Estimates for ideal, clean interfaces

[ML-r2SCAN+rVV10] CsCl-type thorium monotelluride (111) deposited on tetragonal barium titanate (100) (remark: this method failed a lab check: work of separation): separation work = 2.68 J/m2
[ML-r2SCAN+rVV10] rhombohedral RbSmO2(10-14) deposited on orthorhombic Gd3NbO7(010): separation work = 1.11 J/m2
[ML-r2SCAN+rVV10] orthorhombic hafnium pentatelluride (010) deposited on cubic iridium(110): separation work = 1.89 J/m2
[ML-r2SCAN+rVV10] fcc gold(100) deposited on tetragonal AlInAs2(112) [zincblende (110)] (remark: this method failed a lab check: work of separation): separation work = 1.46 J/m2
[ML-r2SCAN+rVV10] cubic niobium nitride (100) deposited on hexagonal chromium antimonide (10-10): separation work = 0.87 J/m2
[ML-r2SCAN+rVV10] cubic iridium(111) deposited on tetragonal Mo3B2(110): separation work = 5.87 J/m2
[ML-r2SCAN+rVV10] fluorite-type PtIn2(111) deposited on fcc platinum(111): separation work = 2.76 J/m2
[ML-r2SCAN+rVV10] rhombohedral LaCuO3(11-20) deposited on CsCl-type TmTl(110): separation work = 4.64 J/m2